Surrogate-model predictions for possibly hypothetical materials.

SnLa in Pm-3m by ML-r2SCAN -> vibrational free energy F_vib at T = 100 K 5.2 meV/atom
Ca–Ga–In–O glass (38.7 at.% Ca, 5.7 at.% Ga, 3.3 at.% In and 52.3 at.% O) by ML-r2SCAN+rVV10 (remark: a learned potential made the glass) -> average coordination number of the cations 5.29
Sn7Se12S2 in I-4 by ML-HSE06, of the electrons alone, at long wavelengths -> RI 2.82
Ag3Zn7 in Im-3m, No. 229 by ML-r2SCAN -> mass density 8.42 g/cm^3
AgGaSeS in R3c, Sr on Ag's site by ML-r2SCAN with HSE06 band edges (remark: further charges may be stable) -> transition level ε(0/+) measured down from the CBM 0.02 eV
YAgSSe in P63mc by ML-r2SCAN+rVV10 and r2SCAN -> largest thin-film piezoelectric coefficient e31,f 0.42 C/m2
In4C in I4/mmm by ML-r2SCAN -> lowest principal unscreened plasma frequency 5.93 eV
Hf3ThIn2RuO13 in C222, No. 21 by ML-r2SCAN shifted to the HSE06 gap -> limiting efficiency of a 0.5-micrometre-thick solar cell based on the direct absorption spectrum 7.6 %